{"formula": "Ba3B2S6", "sg": "C2/c", "xc": "ML-r2SCAN+rVV10", "incompressibility [GPa]": 37.9}
{"formula": "ZrWTeO8", "sg": "P1", "xc": "ML-r²SCAN", "valence-band hole effective mass [mₑ]": 4.2}
{"formula": "Cd2SeTe (110) with a NiB overlayer", "xc": "ML-r²SCAN", "interfacial energy γ [J/m2]": 1.03}
{"formula": "C2H5LiS", "sg": "P2_1/c", "xc": "ML-r2SCAN+rVV10", "enthalpy of formation [eV atom⁻¹]": -0.26}
{"formula": "Cu3Mn2Ta6O20", "sg": "P1", "xc": "ML-HSE", "estimated energy band gap [eV]": 2.46}
{"formula": "Sn2Ta2O9", "sg": "P2/m", "case": "neutral O vacancy, O-rich", "xc": "ML-r²SCAN", "formation energy E_f [eV]": 4.05}
{"formula": "BeSc2S4", "sg": "Fd-3m", "case": "(110) surface, from the bulk band edges", "xc": "ML-r²SCAN", "ionization energy [eV]": 6.30}
{"formula": "TaC on GaN(000-1)", "xc": "ML-r2SCAN with HSE06 band edges", "remark": "this method failed a lab check", "barrier height ΦBn [eV]": 0.84}